Among its properties, BBrY has an ML-estimated highest phonon frequency of 860 cm⁻¹.

As2CaSn has an ML-estimated highest Raman-active frequency of approximately 240 cm⁻¹.

# room-temperature ML-estimated highest phonon frequency for Y0.96Ho0.04La3Bi4S12
value = '318 cm⁻¹'

C3Cu2 exhibits an ML-estimated highest zone-centre phonon frequency of 1203 cm^-1.

The ML-estimated highest zone-center phonon frequency of FeO7PS takes the value 1486 wavenumbers.

Under ambient conditions, Na0.35Rb0.65CrSi2O6 [C2/c] has an ML-estimated highest zone-centre phonon frequency of 1115 cm⁻¹.

Caption: CeSe0.06Te2.94 unit cell. ML-estimated highest optical mode frequency: 175 cm^-1.